Within ML-DFT-r2SCAN, SnCa2F8 (C2/m) is found to have an effective mass of electrons of 0.83 m0.

Tl2Zr2SnPo6 (C2/m) was studied in ML-r2SCAN+rVV10, where its effective mass of electrons equals 0.55 m0.